None of the values below was calculated or measured; each is a machine-learned estimate of what the named method would yield. Some random noise has been added.

Using surrogate HSE06, we find that the pair binding strength (energy by which the neutral pair lies below its separate neutral constituents) for P on the S sublattice paired with a single O atom replacing S at nearest-neighbour distance in monolayer MoS2 is about 0.3 eV.
The surrogate r2SCAN prediction for the bulk-to-interface segregation energy of the Sc3Si5/Ge(001) heterointerface hosting a single Cl interstitial (remark: an idealized interface) is -4.4 eV.
Here the dopant segregation energy (positive if the dopant prefers the semiconductor interior to every interface site) for interstitial Nb in the interfacial region of RhO2/SiGe(001) (remark: an idealized interface) is given by surrogate r2SCAN as -3.4 eV.
Surrogate HSE06 | the vacancy-dopant cluster As2S2V in Ge (Fd-3m) (remark: all defects neutral) | total cluster binding energy | 7.3 eV
In surrogate r2SCAN, the segregation energy (minimum dopant energy over interface sites minus its energy within the semiconductor) associated with the Ga_Si substitutional defect at an interface site in the ScPt (relaxed from COD 1523662)/SiGe(001) stack (remark: an idealized interface) is -1.0 eV.
For the association energy (energy released on pairing, with all species neutral) for a complex of Ag occupying one Ge site and Sn occupying one Ge site at nearest-neighbour separation in SiGe, ordered as zinc blende (the real alloy is random), the surrogate HSE06 value is 0.05 eV.
The short answer is that the surrogate r2SCAN segregation energy (dopant energy at the best interface site minus that inside the semiconductor) for the Ti3Cu4/Si(001) heterointerface hosting one Au atom in an interstitial position (remark: an idealized interface) is -2.87 eV.
The table lists the surrogate HSE06 neutral complex binding energy for the nearest-neighbour pair of an interstitial Cr atom and a single Na interstitial in HfO2 (Pca21) as about 0.7 eV.
The surrogate r2SCAN+rVV10 result for the relaxed work of adhesion of an interface holding an amount of H equivalent to 0.65 ML between Ag(111) and Mn5Si3-type Ti5Si3(10-10) (remark: this method has passed no lab check, and failed one on pairs that react) is 1.5 J/m².
For the pairwise binding energy of a complex of one B atom in an interstitial position and Pd substituting for Ge at nearest-neighbour separation in Ge (Fd-3m) (remark: all defects neutral), surrogate HSE06 yields 2.8 eV.
The surrogate HSE06 result for the binding energy (drop in energy from two distant neutral defects to one neutral pair) of a complex of the Zn interstitial and the Au_i defect at nearest-neighbour separation in SiGe, ordered as zinc blende (the real alloy is random) is about 1.14 eV.
At the surrogate r2SCAN level, the interfacial dopant segregation energy for Se on the Si sublattice at the buried interface of Rh (fcc)-covered Si(111) (remark: an idealized interface) is -1.5 eV.
The film-substrate work of separation (including relaxation, with the impurity remaining on the surface where it is more stable) obtained with surrogate r2SCAN+rVV10 for the interface between RuAl(110) and Mg-ended cubic perovskite-type KMgF3(001) containing Cl at a coverage of 1/3 ML (remark: this method failed a lab check: a work of adhesion's change between two substrates) is 0.2 J/m².
For the Au(001)/HfO2(111) (baddeleyite structure) interface with Al impurities at 9.2e14 cm⁻² (remark: not checked against measurements), we find the surrogate r2SCAN interfacial work of separation to be about 1.0 J/m2.
The predicted relaxed interfacial work of separation for the Cu(111)/RuO2(110) (rutile structure) boundary decorated with 1.1e15 F atoms per square centimetre (remark: this method has passed no lab check, and failed one on pairs that react), using surrogate r2SCAN+rVV10, is 1.3 J/m2.
Here the binding energy (separated minus paired, all defects neutral) for the Sb-on-S substitution and an interstitial O atom side by side in zinc-blende ZnS is given by surrogate HSE06 as 1.0 eV.
Surrogate r2SCAN puts the solute segregation energy (energy with the dopant at its preferred interface site less that with it in the semiconductor) for an extra Pd atom between lattice sites at the interface of Pt2Si on Si(111) (remark: an idealized interface) at -1.55 eV.
Result for SrTiO3 containing Sb at a site normally held by O and a single Hf interstitial as nearest neighbours, surrogate HSE06 level, binding energy (energy released when two neutral defects form a neutral pair): 3.2 eV.
